Surrogate-model predictions

According to estimated r2SCAN+rVV10, Fm-3m VN(100) on P63/mmc NbSe2(0001) has a W_sep of 1.35 J m⁻².

According to estimated r2SCAN+rVV10, Ge(100) (Fd-3m)/SrZrO3(001) (Pnma) has a W_sep of 1.21 J m⁻².

According to estimated r2SCAN+rVV10, Tc(0001) (P63/mmc)/NbAu2(10-10) (P6/mmm) has a W_sep of 5.24 J m⁻².

According to estimated r2SCAN+rVV10, an Ir(001)/TaN(11−20) (ε-TaN structure) stack (remark: this method has passed no lab check, and failed one on pairs that react) has a W_sep of 2.95 J m⁻².

At the estimated r2SCAN+rVV10 level, TiB2(10-12) (P6/mmm)/RhSi(110) (P213) shows a W_sep of 3.59 J m⁻².

According to estimated r2SCAN+rVV10, Pm-3m FeNi3(111) on P-3m1 SrZn2As2(0001) (remark: this method failed a lab check: work of separation) has a W_sep of 2.15 J m⁻².

At the estimated r2SCAN+rVV10 level, YZn(100) (Pm-3m)/Tm2O2S(0001) (P-3m1) (remark: this method failed a lab check: work of separation) shows a W_sep of 2.36 J m⁻².

According to estimated r2SCAN+rVV10, Hf5Al3N(10-10) (P63/mcm)/Ge3N4(10-10) (P31c) (remark: this method failed a lab check: work of separation) has a W_sep of 3.65 J m⁻².